Surrogate-model predictions

compound & space group & case & functional & remark & result \\
\hline
m-HfO$_{2}$ & - & (As$_\text{O}$–In$_\text{Hf}$) defect complex & surrogate hybrid DFT (HSE06) & shallow levels aren't counted & (6+/4+) level relative to the valence band maximum 1.02 eV \\
α-quartz GeO2 & P3121 & Ti on Ge's site next to Zn on Ge's site & surrogate hybrid DFT (HSE06) & shallow levels aren't counted & (2+/+) level relative to the valence band maximum 0.12 eV \\
3C-SiC & F-43m & (Al$_\text{Si}$–N$_\text{i}$) defect complex & surrogate hybrid DFT (HSE06) & shallow levels aren't counted & (0/-) level relative to the valence band maximum 1.77 eV \\
MgO & Fm-3m & (Mn$_\text{Mg}$–Na$_\text{Mg}$) defect complex & ML-predicted hybrid DFT (HSE06) & shallow levels aren't counted & (2+/+) level relative to the valence band maximum 0.64 eV \\
InGaZnO4 & P2/m & Na on Ga's site next to Na on In's site, an ordered alloy & ML-hybrid DFT (HSE06) & shallow levels aren't counted & (-/2-) level relative to the valence band maximum 1.19 eV \\
2H-MoS$_{2}$ & - & (Re$_\text{Mo}$–Ti$_\text{Mo}$) defect complex & surrogate hybrid DFT (HSE06) & shallow levels aren't counted & (0/-) level relative to the valence band maximum 0.21 eV \\
c-Si & - & (Au$_\text{Si}$–Ni$_\text{i}$) defect complex & ML-estimated hybrid DFT (HSE06) & shallow levels aren't counted & (0/-) level relative to the valence band maximum 0.61 eV \\
monoclinic Ga$_{2}$O$_{3}$ & - & (Li$_\text{Ga}$–N$_\text{i}$) defect complex & ML-hybrid DFT (HSE06) & shallow levels aren't counted & (-/2-) level relative to the valence band maximum 3.69 eV \\
cubic Sc$_{2}$O$_{3}$ & Ia-3 & (Ga$_\text{Sc}$–N$_\text{O}$) defect complex & ML-predicted hybrid DFT (HSE06) & shallow levels aren't counted & (2+/+) level relative to the valence band maximum 1.98 eV \\
beta-Si$_{3}$N$_{4}$ & P6$_{3}$/m & (Sn$_\text{Si}$–Sn$_\text{Si}$) defect complex & estimated hybrid DFT (HSE06) & shallow levels aren't counted & (2-/4-) level relative to the valence band maximum 4.98 eV \\
ordered Hf$_{0.5}$Zr$_{0.5}$O$_{2}$ & Pc & (Mg$_\text{Zr}$–V$_\text{O}$) defect complex, chemically ordered alloy & estimated hybrid DFT (HSE06) & shallow levels aren't counted & (0/-) level relative to the valence band maximum 4.41 eV \\
alpha-quartz SiO$_{2}$ & - & (B$_\text{Si}$–O$_\text{Si}$) defect complex & estimated hybrid DFT (HSE06) & shallow levels aren't counted & (2-/3-) level relative to the valence band maximum 6.32 eV \\
zinc-blende Si$_{0.5}$Ge$_{0.5}$ & - & (S$_\text{Si}$–Be$_\text{i}$) defect complex, chemically ordered alloy & ML-hybrid DFT (HSE06) & shallow levels aren't counted & (2+/+) level relative to the valence band maximum 0.37 eV \\
wurtzite ZnO & - & zinc vacancy next to the vanadium interstitial & ML-hybrid DFT (HSE06) & shallow levels aren't counted & (2+/+) level relative to the valence band maximum 0.2 eV \\
cubic CaF$_{2}$ & - & (P$_\text{F}$–Zr$_\text{Ca}$) defect complex & ML-hybrid DFT (HSE06) & shallow levels aren't counted & (0/-) level relative to the valence band maximum 8.21 eV \\
zinc-blende BN & - & (W$_\text{B}$–Li$_\text{i}$) defect complex & ML-hybrid DFT (HSE06) & shallow levels aren't counted & (4+/3+) level relative to the valence band maximum 0.96 eV \\
theta-Al$_{2}$O$_{3}$ & - & (Te$_\text{O}$–H$_\text{i}$) defect complex & estimated hybrid DFT (HSE06) & shallow levels aren't counted & (4+/3+) level relative to the valence band maximum 0.03 eV \\
diamond (C) & - & (As$_\text{C}$–Ti$_\text{C}$) defect complex & estimated hybrid DFT (HSE06) & shallow levels aren't counted & (0/-) level relative to the valence band maximum 4.27 eV \\
C-type Y$_{2}$O$_{3}$ & - & (S$_\text{O}$–N$_\text{i}$) defect complex & ML-hybrid DFT (HSE06) & shallow levels aren't counted & (2-/3-) level relative to the valence band maximum 4.3 eV \\
bixbyite In2O3 & Ia-3 & As on O's site next to Be on In's site & ML-hybrid DFT (HSE06) & shallow levels aren't counted & (2+/0) level relative to the valence band maximum 2.24 eV \\
zinc-blende GaAs & F-43m & (C$_\text{As}$–Ga$_\text{As}$) defect complex & estimated hybrid DFT (HSE06) & shallow levels aren't counted & (-/2-) level relative to the valence band maximum 0.78 eV \\
fluorite CeO$_{2}$ & - & (Li$_\text{Ce}$–Zn$_\text{Ce}$) defect complex & ML-predicted hybrid DFT (HSE06) & shallow levels aren't counted & (2+/+) level relative to the valence band maximum 0.43 eV \\
wurtzite AlN & P63mc & Cl on N's site next to interstitial Cl & ML-hybrid DFT (HSE06) & shallow levels aren't counted & (3+/+) level relative to the valence band maximum 1.84 eV \\
wurtzite BeO & - & (C$_\text{O}$–Ge$_\text{Be}$) defect complex & ML-estimated hybrid DFT (HSE06) & shallow levels aren't counted & (4+/2+) level relative to the valence band maximum 1.18 eV \\
zinc-blende CdTe & - & (Ag$_\text{Cd}$–Na$_\text{Cd}$) defect complex & estimated hybrid DFT (HSE06) & shallow levels aren't counted & (-/2-) level relative to the valence band maximum 0.51 eV \\
baddeleyite (ZrO$_{2}$) & - & (P$_\text{Zr}$–F$_\text{i}$) defect complex & ML-predicted hybrid DFT (HSE06) & shallow levels aren't counted & (0/2-) level relative to the valence band maximum 4.34 eV \\
wurtzite GaN & P63mc & C on N's site next to interstitial N & ML-predicted hybrid DFT (HSE06) & shallow levels aren't counted & (3+/2+) level relative to the valence band maximum 0.4 eV \\
zircon-type ZrSiO$_{4}$ & - & (Be$_\text{Zr}$–W$_\text{Zr}$) defect complex & ML-hybrid DFT (HSE06) & shallow levels aren't counted & (2+/+) level relative to the valence band maximum 0.55 eV \\
tetragonal SrTiO3 & I4/mcm & Mg on Ti's site next to interstitial Cl & ML-predicted hybrid DFT (HSE06) & shallow levels aren't counted & (2-/3-) level relative to the valence band maximum 2.74 eV \\
zircon-type HfSiO$_{4}$ & - & (Al$_\text{Si}$–Cd$_\text{Si}$) defect complex & estimated hybrid DFT (HSE06) & shallow levels aren't counted & (2+/+) level relative to the valence band maximum 0.11 eV \\